1. Ca1 Ga3 Pt3 Sn3 Sr2 [P321]: ML-r2SCAN room-temperature resistivity 35.9 micro-ohm cm
2. Zr3PtPd2Al3 [P-3m1]: ML-PBEsol with spin–orbit coupling room-temperature resistivity 69 micro-ohm cm
3. Cu2 Ir5 Sc1 [Immm]: ML-r2SCAN room-temperature resistivity 26.8 micro-ohm cm
4. HfSiSe [P4/nmm]: ML-PBEsol with spin–orbit coupling room-temperature resistivity 18.5 micro-ohm cm
5. Ir1 Y3 [Pnma]: ML-r2SCAN room-temperature resistivity 170 micro-ohm cm
6. BaAu11Si [C2/m]: ML-r2SCAN room-temperature resistivity 26.3 micro-ohm cm
7. MgCu2P2 [P-1]: ML-r2SCAN room-temperature resistivity 38.6 micro-ohm cm
8. Al9Cu27Pt8 [Cm]: ML-r2SCAN room-temperature resistivity 11.7 micro-ohm cm
9. Sr2Pd2Sb3 [Cmcm]: ML-r2SCAN room-temperature resistivity 65 micro-ohm cm
10. Pr1 Ta3 [R-3]: ML-r2SCAN room-temperature resistivity 133 micro-ohm cm
11. Cu1 In2 La1 Ni1 [P4/nmm]: ML-PBEsol with spin–orbit coupling room-temperature resistivity 33.5 micro-ohm cm
12. Pt3 Si5 Tb2 [Ibam]: ML-r2SCAN room-temperature resistivity 37.4 micro-ohm cm